Machine-learning estimates, not calculations

Within ML-predicted HSE06, Nb on Si's site next to interstitial Cl in 4H-SiC (P63mc) (remark: shallow levels aren't counted) is found to have a thermodynamic charge transition level (0/-1) from the valence band of 2.77 eV.